# Machine-learning estimates for materials that may not exist

Calculations on Sc3VSe2F15 in P-4 with ML-r²SCAN+U and HSE06 yield an ionic permittivity of 5.6.
Calculations on KTa4N7 in Pnma with ML-r2SCAN meta-GGA yield an ionic permittivity of 31.8.
Calculations on AlSbSe3 in Cmc21 with ML-r²SCAN and r²SCAN+rVV10 yield an ionic permittivity of 10.7.
With ML-r²SCAN+rVV10 and HSE06, we obtain for RuAu4O4F6 in P-1 an ionic permittivity of 2.53.
Calculations on ZnMnWO6 in P-31c with ML-r²SCAN+U and HSE06 yield an ionic permittivity of 19.1.
With ML-r²SCAN and HSE06, we obtain for CaSmCuO3F in P4/nmm an ionic permittivity of 13.0.
With ML-r²SCAN+U and HSE06, we obtain for Mg3TaCr7O22 in C2/m an ionic permittivity of 6.6.
Calculations on CdPdPt2O6 in Cc with ML-r²SCAN+U and HSE06 yield an ionic permittivity of 4.07.